the lithium indium fluoride LiInF2 (Ima2, No. 46) was studied in ML-r2SCAN+rVV10, where its average electron effective mass equals 0.54 m_e.